Estimates, from a fitted model

For each compound: ML-estimated band gap energy [eV]; ML-estimated linear thermal expansivity [×10⁻⁶ K⁻¹]
Ag$_3$S$_{0.8}$Se$_{0.2}$Br = 1.1 21.5
SrSe$_{2.91}$O$_{0.09}$ = 1.6 17.6
Hg$_{2.7}$Cd$_{0.3}$BiAsS$_3$ = 1.3 16.0
In$_{0.34}$Ga$_{0.66}$O$_{0.052}$N = 2.3 4.6
Zn$_3$SeO$_6$ [R3] = 3.9 9.8
Ba3LaNb3Te12 = 0.54 16.6
CoCuC$_4$N$_4$ = 3.1 8.4
BaBH$_5$ = 5.2 22.6